Rough figures, taken from calculations and perturbed at random

approximate HSE06 run on polar orthorhombic HfO2, Ta substituting for Hf beside La substituting for Hf finished: energy lowering upon pairing, La_Hf(0) + Ta_Hf(+1) → La_Hf–Ta_Hf(+1) = 0.59 eV